# ML estimates for materials that may not exist

With ML-r²SCAN+U shifted to the HSE06 gap, we obtain for FrHMoO10P3 (#15) a static electronic birefringence of 0.03.